## P-4m2 Ga2AsP(100) [zincblende (110)] on Pm-3m RbZnF3(110)
ML-r2SCAN+rVV10 with HSE06 band edges results
hole barrier from Ga$_2$AsP into RbZnF$_3$: 4.4 eV